Predictions of a model fitted to DFT for possibly hypothetical materials

compound, symmetry, system, functional, remark, result
Ca4BiAsO, I4mm, at 300 K, ML-r2SCAN, -, lattice contribution to the thermal diffusivity 1.84 mm²/s
Ca3Hf2Sc3Co8W8, P4mm, -, ML-r2SCAN, "probably metallic, and in good metals electrons carry most of the heat", minimum phonon thermal conductivity 0.736 W/(m K)